Values estimated by a neural network for materials that may not exist (not calculations)

Q: What does ML-HSE06 give for Zr<sub>3</sub>N<sub>4</sub> [P2<sub>1</sub>/m]?
A: The estimated bandgap energy is 1.60 eV.

Task: estimate the ML-RPBE result for the (102) Sr<sub>2</sub>PdBi<sub>2</sub> surface [C2/m].
Answer: E<sub>ad</sub> of H using RPBE 0.20 eV

Task: estimate the ML-r²SCAN+rVV10 with HSE06 band edges result for interstitial S in SnSeS [P21/c] (remark: further charges may be stable).
Answer: (+/0) charge transition level above the VBM 0.46 eV

Q: What does ML-PBE0 give for LaGaO<sub>3</sub> [R3m]?
A: The static dielectric constant is 32.7.